Values estimated by a neural network for known or invented materials:

RhBaSi4 (C2/m) was studied in ML-r2SCAN, where its rms electron group velocity at E_F equals 5.12 ×10⁵ m/s. Within ML-r2SCAN, Pb2GaLa3 (Pnma) is found to have an rms electron group velocity at E_F of 2.12 ×10⁵ m/s.